BeB$_2$Te$_4$ (I$\bar{4}$, No. 82) / ML-HSE06 / predicted E$_{gap}$ 1.6 eV
Bi$_5$CsS$_8$ (Pnc2, No. 30) / ML-HSE06 / predicted E$_{gap}$ 1.8 eV
ordered Ba$_{0.5}$Sr$_{0.5}$Pa$_2$N$_4$ (Cmcm, No. 63) / ML-HSE06 / predicted E$_{gap}$ 2.2 eV
Ta$_{32}$SnCa$_7$O$_{88}$ (P312, No. 149) / ML-HSE06 / predicted E$_{gap}$ 3.5 eV
Ba10Tb2Si6O25 (Cm) / ML-HSE06 (remark: 4f levels left out) / predicted E$_{gap}$ 6.0 eV
YbGa2Si2 (Pmmm) / ML-HSE06 / predicted E$_{gap}$ 0.0 eV
Ni$_2$CdAs$_6$O$_{18}$ (Pmm2, No. 25) / an ML model of an optimally tuned hybrid with spin-orbit coupling / predicted E$_{gap}$ 3.9 eV
Al$_6$Mn$_7$Na$_3$O$_{24}$ (Amm2, No. 38) / ML-HSE06 / predicted E$_{gap}$ 3.0 eV
Y$_6$AsN$_2$S$_2$ (C2/m, No. 12) / ML-HSE06 / predicted E$_{gap}$ 0.0 eV
W$_{12}$Te$_2$Se$_{11}$S$_{11}$ (P31m, No. 157) / ML-HSE06 / predicted E$_{gap}$ 0.9 eV
RbP$_4$N$_7$ (Pnma, No. 62) / ML-PBE0 / predicted E$_{gap}$ 6.1 eV
Ca3La2UP6 (C2/m) / ML-HSE06 / predicted E$_{gap}$ 1.4 eV
Nb$_3$K$_2$O$_5$Cl$_7$ (C2/c, No. 15) / ML-HSE06 / predicted E$_{gap}$ 3.8 eV
CuMgPa2O8 (Cmmm) / ML-HSE06 / predicted E$_{gap}$ 1.0 eV
U$_3$Sb$_2$Te (P$\bar{3}$m1, No. 164) / ML-HSE06 / predicted E$_{gap}$ 0.0 eV
CsSi$_4$BSe$_{10}$ (I$\bar{4}$, No. 82) / ML-HSE06 / predicted E$_{gap}$ 3.4 eV